ML-r2SCAN with HSE06 band edges predicts that Mn incorporated on the In sublattice in ordered CuIn$_{0.5}$Al$_{0.5}$S$_{2}$ (I-4, No. 82) (remark: further charges may be stable) has a charge-state transition level (-/0) referenced to the VBM of 0.87 eV.
ML-DFT-HSE06 predicts that a (001) slab of Np$_{4}$Na$_{3}$O$_{12}$ (Pbcm, No. 57) (from the bulk band edges) has an IP of 5.73 eV.
ML-DFT-r2SCAN gives Pb$_{2}$Be$_{9}$CaO$_{12}$ (P-62c, No. 190) a modulus of elasticity in shear of 86 GPa.
ML-DFT-r2SCAN gives the ZrSi/AlGaN$_{2}$(0001) interface an interface energy E$_{int}$ of 0.87 J m⁻².
ML-r2SCAN+rVV10 gives monolayer PtSe2 on Cd(0001) an unrelaxed interfacial cleavage energy of 0.57 J m⁻².
ML-r2SCAN with HSE06 band edges gives PtBi on c-BN(001) (remark: this method failed a lab check) an n-SBH of 3.26 eV.
ML-DFT-r2SCAN predicts that the (031) surface of Li3InGe5 (Imm2) has a surface energy σ of 0.63 J m⁻².
ML-r2SCAN+rVV10 gives a neutral Se vacancy defect in ordered SnTe$_{0.75}$Se$_{0.25}$ (Cmmm, No. 65) (in the selenium-rich limit) a defect formation energy of 2.32 eV.
ML-r2SCAN+rVV10 predicts that Sn$_{3}$TiO$_{8}$ (Cmmm, No. 65) has a K$_{0}$ of 220 GPa.
ML-DFT-r2SCAN predicts that Au$_{2}$Sc (I4/mmm, No. 139) has a predicted bandgap energy of 0.00 eV.
ML-DFT-HSE06 gives a-Se-Te-As-Si (30 at.% Te, 17 at.% As and 10 at.% Si, balance Se) (remark: a learned potential made the glass) a predicted E$_{gap}$ (excl. tail states) of 1.86 eV.
ML-DFT-r2SCAN predicts that AgHfO$_{5}$As (C2/c, No. 15) (for T = 300 K) has an isotope-pure lattice thermal conductivity (LTC) of 1.57 W/mK.
ML-DFT-r2SCAN predicts that a (0001) slab of Y$_{5}$Gd$_{3}$O$_{12}$ (R-3, No. 148) has an IP of 4.76 eV.
ML-DFT-r2SCAN predicts that a (001) slab of La$_{4}$PbO$_{7}$ (Pmn2$_{1}$, No. 31) has an IP of 4.72 eV.
ML-r2SCAN+rVV10 predicts that MgO$_{2}$F$_{2}$ (C2/m, No. 12) has a m$_{h}$* of 16.2 mₑ.
ML-DFT-r2SCAN predicts that Sc4Fe3CoGe4 (Imm2) has a modulus of elasticity in shear of 64 GPa.